Surrogate-model predictions

According to ML-HSE06, Zn_int, q = +2 in monoclinic ZrO2 has an activation energy for migration of 2.11 eV. At the ML-estimated HSE06 level, Ag on Al's site next to Ga on Al's site in 2H-AlN shows an association energy for Ag_Al(0) + Ga_Al(0) → Ag_Al–Ga_Al(0) of 0.06 eV.